Learned estimates of DFT results for possibly hypothetical materials (not first-principles results).

| formula | functional | remark | n-SBH [eV] |
|---|---|---|---|
| YCu₂/4H-SiC(0001) Schottky junction | ML-r²SCAN with HSE06 band edges | this method failed a lab check | 1.31 |
| AuIn₂/Si(001) Schottky junction, with segregated P | ML-r²SCAN with HSE06 band edges | this method failed a lab check | 0.50 |
| La₂Ni₃/Ge(111) Schottky junction | ML-r²SCAN with HSE06 band edges | this method failed a lab check | 0.49 |
| Nb₃Pt/AlN(0001) Schottky junction | ML-r²SCAN with HSE06 band edges | this method failed a lab check | 2.67 |
| Y5Si3 on CdSe(000-1) | ML-r²SCAN with HSE06 band edges | this method failed a lab check | -0.24 |
| MoIr/GaSb(110) Schottky junction | ML-r²SCAN with HSE06 band edges | this method failed a lab check | 0.29 |
| RhIn/O-terminated diamond(110) Schottky junction | ML-r²SCAN with HSE06 band edges | this method failed a lab check | 3.77 |
| ZrOs/Ge(001) Schottky junction | ML-r²SCAN with HSE06 band edges | this method failed a lab check | 0.38 |
| Y₂In/Si(110) Schottky junction | ML-r²SCAN with HSE06 band edges | this method failed a lab check | 0.35 |
| Er₅Si₃/Si(111) Schottky junction, with segregated La | ML-r²SCAN with HSE06 band edges | this method failed a lab check; 4f levels left out | 0.29 |
| HfRu on InGaAs2(001) | ML-r²SCAN with HSE06 band edges | this method failed a lab check | -0.12 |
| AuCu/diamond(001) Schottky junction | ML-r²SCAN with HSE06 band edges | this method failed a lab check | 4.42 |
| RhAs/β-Ga₂O₃(001) Schottky junction | ML-r²SCAN with HSE06 band edges | this method failed a lab check | 1.14 |
| MgCu₂/Si(001) Schottky junction, with segregated Sn | ML-r²SCAN with HSE06 band edges | this method failed a lab check | 0.38 |
| Ca₅Ag₃/diamond(111) Schottky junction | ML-r²SCAN with HSE06 band edges | this method failed a lab check | 4.05 |
| TiPt8 on AlGaN2(000-1) | ML-r²SCAN with HSE06 band edges | this method failed a lab check | 1.89 |
| TiGe₂/AlGaN₂(0001) Schottky junction | ML-r²SCAN with HSE06 band edges | this method failed a lab check | 1.50 |
| VP on GaAs(001) | ML-r²SCAN with HSE06 band edges | this method failed a lab check | 0.75 |
| VPt/BAs(110) Schottky junction | ML-r²SCAN with HSE06 band edges | this method failed a lab check | 1.47 |
| LaC₂/c-BN(110) Schottky junction | ML-r²SCAN with HSE06 band edges | this method failed a lab check | 1.99 |
| AuIn₂/Ge(001) Schottky junction | ML-r²SCAN with HSE06 band edges | this method failed a lab check | 0.68 |
| Fe3Si on diamond(110) | ML-r²SCAN with HSE06 band edges | this method failed a lab check | 4.21 |
| HfMo2 on AlGaN2(000-1) | ML-r²SCAN with HSE06 band edges | this method failed a lab check | 1.20 |
| AuZn/3C-SiC(001) Schottky junction | ML-r²SCAN with HSE06 band edges | this method failed a lab check | 0.47 |